Crystal; Symmetry; Functional; Unsigned degree of spin polarisation at EF [%]
Zn5Ga12Ni3Ir10; P4/nmm; ML-DFT (r2SCAN); 2.2